Formula  Symmetry  Case  Theory  Remark  Result
amorphous Hf13.3Ge10.1La9.8Si1.7O65  -  -  ML-r2SCAN+rVV10  a learned potential made the glass  Young's modulus (Y) 96 GPa
thorium nitride iodide  #129  P_N, Δμ at the growth limit of lowest defect ΔHf  ML-r2SCAN+rVV10 with HSE06 band edges  further charges may be stable  defect formation energy at mid-gap 2.09 eV
Ni3 Si1 Zn2  #166  nickel vacancy diffusion, path: the easiest  ML-r2SCAN on a learned potential's paths  -  activation barrier for hopping 1.34 eV
ordered ScIr2Ga0.5Al0.5  #123  (110) face  ML-r2SCAN meta-GGA  -  work function φ 4.37 eV
VAu2/AlAs(001) interface  -  -  ML-r2SCAN with HSE06 band edges  this method failed a lab check  n-type Schottky barrier height 1.01 eV
B1 Ga1 Nb2  #194  -  ML-r2SCAN+D4  -  predicted band gap Eg 0.00 eV
Mn2 Pt1 Ti1  #225  (211) face  ML-DFT (PBEsol)  -  work function φ 4.16 eV
Hf1 La1 O6 Sb1  #33  Vac_Hf  ML-r2SCAN with HSE06 band edges  further charges may be stable  trap level Et − Ev (+1/0) 1.46 eV